Predictions of a model fitted to DFT for known or invented materials (not simulated directly):

Crystal  Space group  Theory  Estimated VBM–CBM gap [eV]
La₂Co₃Al₆  P-62m  ML-DFT-r2SCAN  0.0